Machine-learning estimates, not calculations

[estimated r2SCAN+rVV10] Pnma NiGe(001) on F-43m NiMnSb(111): work of separation = 2.83 J/m2
[estimated r2SCAN+rVV10] hexagonal ScB2(11-20) deposited on SnSe(100) (Pnma) (remark: this method failed a lab check: work of separation): work of separation = 1.56 J/m2
[estimated r2SCAN+rVV10] Pm-3m TbHg(110) on P6/mmm AlB2(10-11): work of separation = 2.37 J/m2
[estimated r2SCAN+rVV10] hexagonal Nb3S4(11-20) deposited on orthorhombic ZrPtGe(001): work of separation = 1.39 J/m2